Estimates for ideal, clean interfaces

Compound; Method; Remark; W_sep [J/m^2]
Fe(110) on RuB2(210) (ruthenium diboride structure); ML-r²SCAN+rVV10; this method has passed no lab check, and failed one on pairs that react; 3.8
film of iron platinum (101) [P4/mmm] on cadmium selenide (110) [F4̄3m]; ML-r²SCAN+rVV10; this method failed a lab check: work of separation; 1.3
Sb(0001) on Li3PO4(110) (lithiophosphate structure); ML-r²SCAN+rVV10; this method failed a lab check: a work of adhesion's change between two substrates; 0.2
film of TaRu (110) [P4/mmm] on OsAl₂ (110) [I4/mmm]; ML-r²SCAN+rVV10; this method failed a lab check: work of separation; 4.5
film of tungsten (100) [Im3̄m] on cesium azide (112) [I4/mcm]; ML-r²SCAN+rVV10; this method failed a lab check: work of separation; 1.4
film of bismuth oxyselenide (101) [I4/mmm] on PZT 50/50 (110) [I4mm] [perovskite (100)]; ML-r²SCAN+rVV10; -; 0.9
film of Zr₅Te₆ (101̄0) [P3̄m1] on niobium diselenide (0001) [P6₃/mmc]; ML-r²SCAN+rVV10; -; 0.5
R-3m PdCoO2(0001) on P-6m2 WN(10-10); ML-r²SCAN+rVV10; -; 3.5
film of ZrPtGe (001) [Pnma] on vanadium monoboride (111) [Cmcm]; ML-r²SCAN+rVV10; -; 3.5
film of antimony trisulfide (101) [Pnma] on strontium tungstate (001) [I4₁/a]; ML-r²SCAN+rVV10; -; 0.3
film of Co₂Al₉ (001) [P2₁/c] on LuNiSb (110) [F4̄3m]; ML-r²SCAN+rVV10; this method failed a lab check: work of separation; 2.4
film of niobium disilicide (0001) [P6₂22] on sodium (110) [Im3̄m]; ML-r²SCAN+rVV10; -; 1.1